Estimated by a model fitted to DFT

## ferroelectric orthorhombic HfO2, 1NN complex of La on the Hf sublattice with a single Fe interstitial
ML-estimated HSE06 results
Fermi-level-dependent binding energy at mid-gap: 0.44 eV